Surrogate-model predictions

Calculations on Imm2 Cu2GeTe3(010) on C2/m Al2O3(100) with estimated r2SCAN+rVV10 (remark: this method failed a lab check: work of separation) yield a work of separation of 0.3 J/m².
With estimated r2SCAN+rVV10, we obtain for Pm-3m CoGa(110) on F-43m ZnS(110) (remark: this method failed a lab check: work of separation) a work of separation of 0.84 J/m².
Calculations on a film of V₂MoO₈(010) on Sr₂NI(101̄4) with estimated r2SCAN+rVV10 yield a work of separation of 1.96 J/m².
Calculations on a film of Ti₈C₅(011̄2) on TiNiSn(110) with estimated r2SCAN+rVV10 (remark: this method failed a lab check: work of separation) yield a work of separation of 3.43 J/m².
Calculations on Fm-3m HoN(100) on P42/mmc PtS(101) with estimated r2SCAN+rVV10 yield a work of separation of 1.81 J/m².
With estimated r2SCAN+rVV10, we obtain for a film of TlCl(100) on Li₂O(111) a work of separation of 0.21 J/m².
Calculations on I4/mcm Mo5Si3(100) on Cmmm Nb5B6(010) with estimated r2SCAN+rVV10 yield a work of separation of 4.78 J/m².
With estimated r2SCAN+rVV10, we obtain for a film of TiRe(100) on rhombohedral MoS₂(0001) (remark: this method failed a lab check: work of separation) a work of separation of 2 J/m².
Calculations on the OsB₂(210) (ruthenium diboride structure)/Cd(0001) interface with estimated r2SCAN+rVV10 (remark: this method has passed no lab check, and failed one on pairs that react) yield a work of separation of 1.87 J/m².
Calculations on a film of tetragonal MoO₂(100) on Fe(110) with estimated r2SCAN+rVV10 yield a work of separation of 2.6 J/m².
Calculations on a film of CoAl(110) on LaAsTe(101) with estimated r2SCAN+rVV10 (remark: this method failed a lab check: work of separation) yield a work of separation of 1.3 J/m².
With estimated r2SCAN+rVV10, we obtain for C2/m NbTe2(20-1) on Pm-3m VTc(110) a work of separation of 1.96 J/m².
With estimated r2SCAN+rVV10, we obtain for a film of NbGe₂(101̄0) on MgV₂O₆(001) (remark: this method failed a lab check: work of separation) a work of separation of 1.36 J/m².
Calculations on a film of Li₂CeN₂(0001) on t-ZrO₂(101) with estimated r2SCAN+rVV10 yield a work of separation of 1.29 J/m².
With estimated r2SCAN+rVV10, we obtain for Pm-3m Sc3InN(100) on Fm-3m KBr(100) (remark: this method failed a lab check: work of separation) a work of separation of 0.68 J/m².
Calculations on a film of Mg(0001) on Pd(110) with estimated r2SCAN+rVV10 yield a work of separation of 3.85 J/m².
With estimated r2SCAN+rVV10, we obtain for P63mc AlN(11-20) on Pnma LaGaO3(110) a work of separation of 2.28 J/m².
With estimated r2SCAN+rVV10, we obtain for P63/mmc Pm(0001) on Pm-3m ZrRu(110) a work of separation of 3.06 J/m².
Calculations on a film of TbHg(111) on RuP₂(010) with estimated r2SCAN+rVV10 (remark: this method failed a lab check: work of separation) yield a work of separation of 2.79 J/m².
With estimated r2SCAN+rVV10, we obtain for a film of Nb₃Sn(100) on SrTiN₂(001) (remark: this method failed a lab check: work of separation) a work of separation of 1.8 J/m².
With estimated r2SCAN+rVV10, we obtain for Cmcm BaPd(010) on I4/mmm ZrAl3(001) a work of separation of 1.26 J/m².
Calculations on Pm-3m HoTl(110) on Cmcm BaZnOS(110) with estimated r2SCAN+rVV10 (remark: this method failed a lab check: work of separation) yield a work of separation of 2.16 J/m².
With estimated r2SCAN+rVV10, we obtain for a film of V(110) on MgS(100) (remark: this method failed a lab check: work of separation) a work of separation of 1.66 J/m².
With estimated r2SCAN+rVV10, we obtain for a film of LaRh(010) on VNi₃(101) a work of separation of 3.06 J/m².